Note: every value here is a machine-learned estimate of the named method's result; none was calculated or measured. Some random noise has been added.

The estimated HSE06 prediction for the pairing energy for neutral defects (energy released on pairing) of the Cr–C complex (Cr_Zn–C_i) in zinc-blende ZnS (F-43m) is about 4.32 eV.
Density functional theory with estimated HSE06 puts the pairing energy (positive if bound) for neutral pair from neutral constituents for the In–Ni complex (In_Hf–Ni_i) in monoclinic hafnium dioxide (P2_1/c, #14) at 5.0 eV.
Using estimated HSE06, we find that the binding energy Eb (neutral defects, positive if bound) for the fluorine-vacancy pair (F(O)–V(Mg)) in magnesium oxide is 5.71 eV.
If estimated HSE06 is used for a nearest-neighbor Vac_Al–Nb_Al pair in aluminium nitride (AlN), the resulting binding energy E_b (neutral pair from neutral constituents, positive = bound) is 4.86 eV.
The estimated HSE06 data give the association energy for neutral defects (energy cost of separating the pair) for interstitial Pd next to interstitial Pt in rhombohedral LaAlO3 (R-3c) as 1.38 eV.
System: indium-site vanadium adjacent to interstitial zinc in zinc-blende indium phosphide (F4̄3m, no. 216); functional: estimated HSE06; binding energy (positive if they attract) (between neutral defects): 1.05 eV.
For reference, the estimated HSE06 pair binding energy (neutral pair from neutral constituents, energy cost of separating the pair) for the (v_{O} + P_{Hf}) complex in o-HfO2 (Pca21, no. 29) is 1.3 eV.
Going by estimated HSE06, the association energy (neutral pair from neutral constituents, positive = bound) for C on Hf's site next to interstitial Ta in HfO2 (Pca21) should be 5.3 eV.
Evaluating the binding energy (positive if they attract) (between neutral defects) for the Mn_i–O_i center in tungstenite (WS2) (#194) with estimated HSE06 gives about 1.65 eV.
Question: For interstitial Cr next to interstitial Pd in rutile GeO2 (P42/mnm), what is the binding energy of the complex (energy cost of separating the pair) for neutral pair from neutral constituents in estimated HSE06? Answer: 1.98 eV.
Applied to a bromine–titanium defect pair (Br(O)–Ti(i)) in beta-Ga2O3, estimated HSE06 gives the binding energy (positive if they attract) (between neutral defects) as -2.1 eV.
For reference, the estimated HSE06 pairing energy (energy cost of separating the pair) for neutral pair from neutral constituents for tantalum at an interstitial site neighboring zinc at an interstitial site in ordered Hf$_{0.5}$Zr$_{0.5}$O$_2$ (Pc, ordered alloy structure) is about 0.0 eV.
For the nearest-neighbour pair of an adsorbed Co atom and the La_W substitutional defect in WS2 monolayer, estimated HSE06 gives the pair dissociation energy (energy needed to split the neutral pair into isolated neutral defects) as 2.10 eV.
For the first-neighbour pair formed by a single Ta adatom and Cl occupying one Se site in MoSe2 monolayer, we find the estimated HSE06 binding energy (neutral pair relative to its separate neutral parts, positive if bound) to be 2.42 eV.
If you need the binding energy (neutral pair from neutral constituents, energy cost of separating the pair) for interstitial Mo next to interstitial Na in alpha-quartz GeO2 (P3121), estimated HSE06 gives 0.07 eV.
Going by estimated HSE06, the binding energy (positive if they attract) (between neutral defects) for a vacancy of O next to Cu on Ge's site in rutile GeO2 (P42/mnm) should be about 3.1 eV.
We consider B on Ga's site next to Ni on Ga's site in wurtzite GaN (P63mc), for which the estimated HSE06 binding energy (positive if they attract) (between neutral defects) is 1.03 eV.
